Source of all values: a machine-learned model estimating the named method's output, not calculations or measurements. Some random noise has been added.

For a complex of a Si-for-In substitution and a C-for-P substitution in zinc-blende InP, we find the ML-estimated hybrid DFT (HSE06) pair binding energy (neutral defects, > 0 is attractive) to be 1.5 eV.
The pairing energy (energy cost of separating the pair) for neutral pair from neutral constituents obtained with ML-estimated hybrid DFT (HSE06) for Cd on Sc's site next to interstitial Ag in cubic Sc2O3 (Ia-3) is 5.5 eV.
For reference, the ML-estimated hybrid DFT (HSE06) binding energy of the complex for neutral pair from neutral constituents (energy released on pairing) for the Zn_In-Se_O associate in bixbyite In2O3 is 1.75 eV.
The binding energy (positive if they attract) (between neutral defects) obtained with ML-estimated hybrid DFT (HSE06) for the O_{S}–Sn_{W} pair in 2H-WS2 (No. 194) is about 0.9 eV.
For a system consisting of the complex formed by a Cr interstitial and an Al self-interstitial in corundum (Al2O3), the ML-estimated hybrid DFT (HSE06) E_bind (positive = bound) for neutral defects is -0.83 eV.
If ML-estimated hybrid DFT (HSE06) is used for a complex of Ti at the Al position and interstitial O (Ti_Al–Oᵢ) in rhombohedral AlLaO₃, the resulting binding energy (positive if they attract) (between neutral defects) is 3.47 eV.
In the ML-estimated hybrid DFT (HSE06) description of one titanium atom adsorbed on the sheet and titanium on the Te sublattice in adjacent positions in the monolayer MoTe₂ lattice, the pair dissociation energy (energy needed to split the neutral pair into isolated neutral defects) is 1.3 eV.
Result for an Al–Ti defect pair (Al(Si)–Ti(Si)) in 4H-SiC, ML-estimated hybrid DFT (HSE06) level, binding energy (positive if they attract) (between neutral defects): about 0.91 eV.
Checked the ML-estimated hybrid DFT (HSE06) binding energy of the complex for neutral pair from neutral constituents (isolated defects minus complex) for Sn on B's site next to interstitial Sc in cubic BAs (F-43m) and got about -0.1 eV.
Question: For the nearest-neighbour configuration of beryllium substituting for Mo and a single zinc adatom in monolayer MoSe₂, what is the neutral-state binding energy in ML-estimated hybrid DFT (HSE06)? Answer: about 2.72 eV.
The ML-estimated hybrid DFT (HSE06) prediction for the E_bind (neutral defects, energy released on pairing) of the Co interstitial complexed with a substitutional Br impurity at the N site (Co_i–Br_N) in BN (F-43m, no. 216) is 0.73 eV.
For the cobalt-on-W substitution and an adsorbed manganese atom on neighbouring sites in monolayer WSe₂, we find the ML-estimated hybrid DFT (HSE06) binding energy (drop in energy from two distant neutral defects to one neutral pair) to be 3.64 eV.
